Task: estimate the ML model of a learned potential result for amorphous As51Te49.
Answer: mass per unit volume 5.3 g/cm3

Q: What does an ML model of a learned potential give for non-crystalline AsSbTeS (atomic ratio As:Sb:Te:S = 20:23:47:10)?
A: The mass per unit volume is 5.5 g/cm3.

Q: What does an ML model of a learned potential give for amorphous Ta61Al30Si9 oxide?
A: The mass per unit volume is 5.5 g/cm3.

Q: What does an ML model of a learned potential give for amorphous Si72La28 oxide?
A: The mass per unit volume is 3.4 g/cm3.

Task: estimate the ML model of a learned potential result for non-crystalline Si–Ti–O–N (20.8 at.% Si, 16.4 at.% Ti, 39.6 at.% O and 23.2 at.% N).
Answer: mass per unit volume 3.3 g/cm3

Q: What does an ML model of a learned potential give for non-crystalline Ga22.8Al14Sc3.2O60?
A: The mass per unit volume is 3.8 g/cm3.

Q: What does an ML model of a learned potential give for amorphous La39Si39Y22 oxynitride with 16% N?
A: The mass per unit volume is 4.9 g/cm3.

Q: What does an ML model of a learned potential give for a-GaSi (atomic ratio Ga:Si = 78:22)?
A: The mass per unit volume is 4.5 g/cm3.

Q: What does an ML model of a learned potential give for non-crystalline AsSbSe (atomic ratio As:Sb:Se = 33:10:57)?
A: The mass per unit volume is 4.5 g/cm3.

Q: What does an ML model of a learned potential give for non-crystalline Ge28Sc4Ta1.7O66.3?
A: The mass per unit volume is 3.5 g/cm3.

Task: estimate the ML model of a learned potential result for non-crystalline Si22.9Ta8.9O68.2.
Answer: mass per unit volume 3.5 g/cm3

Task: estimate the ML model of a learned potential result for non-crystalline Al12.5Y11.7Si8.4Ta4O63.3.
Answer: mass per unit volume 4.3 g/cm3

Task: estimate the ML model of a learned potential result for non-crystalline Si–Sr–O–N (29.3 at.% Si, 10.3 at.% Sr, 43.5 at.% O and 16.9 at.% N).
Answer: mass per unit volume 3.1 g/cm3

Task: estimate the ML model of a learned potential result for non-crystalline Si–Mg–O–N (23.5 at.% Si, 17.1 at.% Mg, 49.9 at.% O and 9.5 at.% N).
Answer: mass per unit volume 2.7 g/cm3

Q: What does an ML model of a learned potential give for amorphous Mg73Sb18Al9 oxynitride with 10% N?
A: The mass per unit volume is 3.5 g/cm3.

Q: What does an ML model of a learned potential give for non-crystalline La17Si17Ti2.2O63.8?
A: The mass per unit volume is 4.5 g/cm3.

Task: estimate the ML model of a learned potential result for non-crystalline Y–Al–Ge–O–N (16.4 at.% Y, 12.4 at.% Al, 11.2 at.% Ge, 48.6 at.% O and 11.4 at.% N).
Answer: mass per unit volume 4.3 g/cm3

Q: What does an ML model of a learned potential give for non-crystalline Al25Si10.6La2.3O62.1?
A: The mass per unit volume is 3.0 g/cm3.

Task: estimate the ML model of a learned potential result for amorphous Sb17Ga7Se76.
Answer: mass per unit volume 4.8 g/cm3

Q: What does an ML model of a learned potential give for non-crystalline Al23.9Ta9.6Si2.1O64.3?
A: The mass per unit volume is 4.5 g/cm3.

Q: What does an ML model of a learned potential give for non-crystalline GaGeSbS (atomic ratio Ga:Ge:Sb:S = 14:22:7:57)?
A: The mass per unit volume is 3.5 g/cm3.

Task: estimate the ML model of a learned potential result for non-crystalline Si–La–O–N (29 at.% Si, 7.7 at.% La, 50.6 at.% O and 12.7 at.% N).
Answer: mass per unit volume 3.4 g/cm3

Task: estimate the ML model of a learned potential result for non-crystalline La18Si12Al7.5O62.4.
Answer: mass per unit volume 4.6 g/cm3

Q: What does an ML model of a learned potential give for non-crystalline GaGeAsTe (atomic ratio Ga:Ge:As:Te = 7:9:35:49)?
A: The mass per unit volume is 5.2 g/cm3.